Estimates for ideal, clean interfaces

Formula & Method & Ideal work of separation [J/m²] \\
\hline
monoclinic TaSb$_{2}$(20$\bar{1}$) on top of Heusler Co$_{2}$MnGe(100) & ML-estimated r2SCAN+rVV10 & 2.9 \\